Estimated by a model fitted to DFT

We ran surrogate DFT-HSE06 on a nearest-neighbor Cl_C–Pd_C pair in 4H-SiC in P6₃mc (remark: shallow levels aren't counted) and found that its transition level below conduction band (+3/+2) is 2.13 eV.